Machine-learning estimates, not calculations

P4/mmm SrNb4O6(001)/I4/mmm Pt2Si(101) interface by ML-estimated r²SCAN+rVV10 -> work of separation 1.77 J/m²
Cmce CoGe2(110)/Fm-3m Cs2GeF6(111) interface by ML-estimated r²SCAN+rVV10 (remark: this method failed a lab check: work of separation) -> work of separation 0.4 J/m²
Pm-3m K3OI(100)/P6_3mc GaN(11-20) interface by ML-estimated r²SCAN+rVV10 -> work of separation 1.71 J/m²
I4/mmm Mn2Au(110) on Pm-3m ScPt(110) by ML-estimated r²SCAN+rVV10 -> work of separation 2.53 J/m²